Values estimated by a neural network for real and hypothetical materials (not simulated directly)

1. CH6Br3MnP (space group P1, #1), Se substitutional on Br (Se_Br): ML-HSE06 (remark: further charges may be stable) transition level ε(0/-) measured from the VBM 1.8 eV